Zr3MnRu2 (P4/mmm) by ML-DFT-r2SCAN => ρλ figure of merit along the worst transport axis 35.5 ×10⁻¹⁶ Ω m²
FePd$_{4}$Mn$_{4}$ (Imm2) by ML-DFT-r2SCAN => spin polarization at the Fermi level -9 %